Estimates, from a fitted model

# ML-estimated elastic constant C11 [GPa]; ML-estimated polycrystalline shear modulus [GPa]; ML-estimated modulus of compression [GPa]; ML-estimated total thermal conductivity [W/(m K)]
Ta3Si: 336 102 210 13
CCo2PrGe2: 249 72 140 14
La0.8Ce0.2: 38.4 14.5 25 9
Sn3Al2Mn3O12: 268 75 170 3.8
SbBe2: 137 46.3 78 31
Fe2S3: 87 37.9 62 5.1
FIr2: 330 70 220 40
FeTi9LiN6: 376 118 210 11
Zr5Ni0.4Si2.6: 241 80 130 11
ZnS0.3Se0.7: 104 30.1 69 7.0
La2.1Y0.9GaBr0.924O0.14: 89 26.1 53 0.9
HfS2O8: 179 47.3 90 3.6
NbCoZn: 255 75 180 13
PbCdCs4Br8: 26.0 6.5 13 0.25
Cd5Te2H6O12: 82 19.9 53 1.2
Mn2.43Fe0.4418Co0.0282Ca0.12Al1.98Si3O12: 305 96 180 4.3
YbSb0.1P0.9O4: 273 68 140 4.7
Au0.94Ni0.06: 202 29.9 170 140
FMn: 111 33.2 72 5.6
Nb3Ge0.1Sn0.9 (Pm-3n): 247 43.0 160 10
Fe8Pr21Sb7C12: 133 38.2 80 1.6
Ga2Lu: 168 52 80 21
Nb0.85Mo0.15: 262 40.6 180 46
S4Sn3: 41.5 17.7 29 1.1
Cs4AgSbPd4Cl16: 25.1 7.0 15 0.49
SnCd2 (Fm-3m, #225): 65 15.7 46 38
BiAgRb2Cl6: 43.1 8.8 27 0.43
Mo3Sb2.24Te4.76: 125 34.1 54 3.8
Mn2.43Fe0.47Ca0.12Al1.683In0.297Si3O12: 299 91 180 3.6
Ni0.61Au0.39: 234 53 180 55
SiH4: 6.1 3.09 3.5 6.9
Ag0.8Cu0.2: 136 33.8 110 350